Q: What does ML-HSE06+SOC give for an InAs/InxGa1−xSb (x = 0.4375) heterostructure grown on GaSb(001) (remark: this method failed a lab check)?
A: The electron barrier from InAs into In0.4375Ga0.5625Sb is 0.79 eV.

Task: estimate the ML-HSE06+SOC result for an AlAs1−xSbx (x = 0.25)/In0.8125Al0.0625Ga0.125As heterostructure grown on InP(001) (remark: this method failed a lab check).
Answer: electron barrier from AlAs0.75Sb0.25 into In0.8125Al0.0625Ga0.125As -0.78 eV

Q: What does ML-HSE06+SOC give for Zn0.1875Cd0.8125Se/Hg0.125Zn0.375Mg0.5Se on InP(001) (remark: this method failed a lab check)?
A: The electron barrier from Zn0.1875Cd0.8125Se into Hg0.125Zn0.375Mg0.5Se is 0.55 eV.

Task: estimate the ML-HSE06+SOC result for an In0.5Al0.25Ga0.25As/ZnxCd1−xS (x = 0.8125) heterostructure grown on GaSb(110) (remark: this method failed a lab check).
Answer: electron barrier from In0.5Al0.25Ga0.25As into Zn0.8125Cd0.1875S 0.13 eV